Surrogate-model predictions

surrogate r2SCAN+rVV10 predicts that Pm-3m Ti3AlC(110) on Pm-3m CsBr(100) (remark: this method failed a lab check: work of separation) has a work of separation of 0.68 J m-2.
surrogate r2SCAN+rVV10 predicts that 6H SiC (0001)A on top of MgO2H2 (0001) (P-3m1) has a work of separation of 0.49 J m-2.
surrogate r2SCAN+rVV10 gives Pd7Se2 (10-1) (P21/c) on top of PdGa (100) (P213) a work of separation of 2.77 J m-2.
surrogate r2SCAN+rVV10 gives I4/mcm Zr2Si(101) on I-42d CdGeAs2(110) (remark: this method failed a lab check: work of separation) a work of separation of 2.54 J m-2.
surrogate r2SCAN+rVV10 gives P42/nmc HfO2(001) on P63mc CdBr2(0001) [4H polytype] a work of separation of 0.25 J m-2.
surrogate r2SCAN+rVV10 predicts that ZrN (100) (Fm-3m) on top of NiB (111) (Cmcm) has a work of separation of 2.55 J m-2.
surrogate r2SCAN+rVV10 gives Im-3m W(110) on Cmcm TiSi2(001) a work of separation of 4.35 J m-2.
surrogate r2SCAN+rVV10 predicts that HoHg (110) (Pm-3m) on top of AuSn (0001) (P63/mmc) has a work of separation of 2.49 J m-2.
surrogate r2SCAN+rVV10 gives Cu2O (110) (Pn-3m) on top of K2UO4 (001) (I4/mmm) a work of separation of 1.01 J m-2.
surrogate r2SCAN+rVV10 gives I4/mmm TiH2(101) on R-3m MgB9N(01-15) (remark: this method failed a lab check: work of separation) a work of separation of 2.49 J m-2.
surrogate r2SCAN+rVV10 predicts that the interface between Pb (001) and FeB-type HfSi (210) (remark: this method has passed no lab check, and failed one on pairs that react) has a work of separation of 1.28 J m-2.
surrogate r2SCAN+rVV10 predicts that Na (110) (Im-3m) on top of Ta2N (0001) (P-31m) has a work of separation of 1.66 J m-2.